ML estimates for real and hypothetical materials (not first-principles results)

## Nb(110) on top of CdAs2(110)
ML-r2SCAN+rVV10 with HSE06 band edges results
remark: this method failed a lab check
E_c − E_F at the interface: 0.1 eV